## amorphous HfO2/Ta2O5-doped La2O3 (13.1 mol% HfO2 and 10.3 mol% Ta2O5)
ML-r2SCAN+rVV10 results
remark: a learned potential made the glass
energy of formation ΔEf: -3.66 eV per atom

## amorphous In74Ge26 oxide
ML-r2SCAN+rVV10 results
remark: a learned potential made the glass
energy of formation ΔEf: -1.78 eV per atom

## amorphous Ga0.44In0.44Sn0.12O1.56
ML-r2SCAN+rVV10 results
remark: a learned potential made the glass
energy of formation ΔEf: -1.87 eV per atom

## amorphous SiO2-Bi2O3 (molar ratio 66.7:33.3)
ML-r2SCAN+rVV10 results
remark: a learned potential made the glass
energy of formation ΔEf: -2.22 eV per atom

## amorphous As61Si39
ML-r2SCAN+rVV10 results
remark: a learned potential made the glass
energy of formation ΔEf: 0.00 eV per atom

## Zr62Ni36Cu2 glass
ML-r2SCAN results
remark: a learned potential made the glass
energy of formation ΔEf: -0.21 eV per atom

## amorphous Fe67P29Co4
ML-r2SCAN results
remark: a learned potential made the glass
energy of formation ΔEf: -0.17 eV per atom

## Sc80P15Ni5 glass
ML-r2SCAN results
remark: a learned potential made the glass
energy of formation ΔEf: -0.44 eV per atom

## amorphous La47Al23Zr18Nb12 oxide
ML-r2SCAN+rVV10 results
remark: a learned potential made the glass
energy of formation ΔEf: -3.54 eV per atom

## amorphous Si55Al45 oxynitride with 36% N
ML-r2SCAN+rVV10 results
remark: a learned potential made the glass
energy of formation ΔEf: -2.31 eV per atom

## amorphous Y2O3-ZrO2-WO3 (molar ratio 35.1:40.5:24.3)
ML-r2SCAN+rVV10 results
remark: a learned potential made the glass
energy of formation ΔEf: -3.46 eV per atom

## amorphous SiO2-P2O5-MgO (molar ratio 78.2:14.9:6.9)
ML-r2SCAN+rVV10 results
remark: a learned potential made the glass
energy of formation ΔEf: -2.78 eV per atom

## amorphous Zr46Si31Hf23 oxide
ML-r2SCAN+rVV10 results
remark: a learned potential made the glass
energy of formation ΔEf: -3.43 eV per atom

## amorphous Si60Ge23Se17
ML-r2SCAN+rVV10 results
remark: a learned potential made the glass
energy of formation ΔEf: 0.06 eV per atom

## amorphous In25Se50Te25
ML-r2SCAN+rVV10 results
remark: a learned potential made the glass
energy of formation ΔEf: -0.32 eV per atom

## amorphous Al2O3-Li2O-P2O5-SiO2 (molar ratio 39.1:28.2:14.5:18.2)
ML-r2SCAN+rVV10 results
remark: a learned potential made the glass
energy of formation ΔEf: -2.89 eV per atom